- Bi$_{4}$Pt$_{3}$CaLa$_{2}$ in P$\bar{4}$m2: ML-r2SCAN+rVV10 modulus of elasticity 56 GPa
- WAlN$_{3}$ in P2$_{1}$/m: ML-r2SCAN modulus of elasticity 140 GPa
- La$_{4}$AsSe$_{3}$ in I4/mmm: ML-r2SCAN modulus of elasticity 98 GPa
- ScFeAl$_{2}$O$_{6}$ in Pc: ML-r2SCAN+U modulus of elasticity 295 GPa
- ordered Hf$_{0.5}$Ti$_{0.5}$Ru in P4/mmm: ML-r2SCAN modulus of elasticity 284 GPa
- barite-type RbClO$_{4}$: ML-r2SCAN modulus of elasticity 18.4 GPa
- Ba$_{7}$Rb$_{2}$Te in R$\bar{3}$m: ML-r2SCAN+rVV10 modulus of elasticity 11.9 GPa
- Pr$_{4}$TeS$_{2}$ in Cmcm: ML-r2SCAN+rVV10 modulus of elasticity 83 GPa
- Cu$_{3}$MgSe$_{4}$ in P$\bar{4}$3m: ML-r2SCAN modulus of elasticity 34.3 GPa
- ScWCa$_{4}$N$_{4}$ in P3m1: ML-r2SCAN modulus of elasticity 77 GPa
- BaSr2Ga2 in P4/mbm: ML-PBEsol modulus of elasticity 33.5 GPa
- CuAgCa in C2/m: ML-r2SCAN+rVV10 modulus of elasticity 55 GPa